amorphous Si46Ir36B18 oxide by ML-r2SCAN+rVV10 (remark: a learned potential made the glass) -> mass density (ρ) 4.29 g/cm^3
amorphous Si58Zn28B14 oxide by ML-r2SCAN+rVV10 (remark: a learned potential made the glass) -> mass density (ρ) 2.84 g/cm^3
amorphous Si49Ba34Y17 oxynitride with 14% N by ML-r2SCAN+rVV10 (remark: a learned potential made the glass) -> mass density (ρ) 4.26 g/cm^3
amorphous 40WO3·35HfO2·13.7Al2O3·11.2Nb2O5 by ML-r2SCAN+rVV10 (remark: a learned potential made the glass) -> mass density (ρ) 5.79 g/cm^3
a-Si0.86Y0.14O1.264N0.444 by ML-r2SCAN+rVV10 (remark: a learned potential made the glass) -> mass density (ρ) 2.94 g/cm^3
amorphous 26.6Ta2O5·50.6PbO·22.8HfO2 by ML-r2SCAN+rVV10 (remark: a learned potential made the glass) -> mass density (ρ) 8.30 g/cm^3
a-Si0.59Sc0.27Al0.14O0.552N0.828 by ML-r2SCAN+rVV10 (remark: a learned potential made the glass) -> mass density (ρ) 3.15 g/cm^3
a-Si0.41Y0.35B0.24O0.682N0.682 by ML-r2SCAN+rVV10 (remark: a learned potential made the glass) -> mass density (ρ) 3.70 g/cm^3
amorphous 34.5Al2O3·52.1HfO2·6.3Y2O3·7SrO by ML-r2SCAN+rVV10 (remark: a learned potential made the glass) -> mass density (ρ) 6.11 g/cm^3
amorphous 87.6SiO2·7.3La2O3·5.1B2O3 by ML-r2SCAN+rVV10 (remark: a learned potential made the glass) -> mass density (ρ) 2.81 g/cm^3
amorphous 51TiO2·33HfO2·16GeO2 by ML-r2SCAN+rVV10 (remark: a learned potential made the glass) -> mass density (ρ) 5.87 g/cm^3
amorphous Zr49La23Au18Nb10 oxide by ML-r2SCAN+rVV10 (remark: a learned potential made the glass) -> mass density (ρ) 6.24 g/cm^3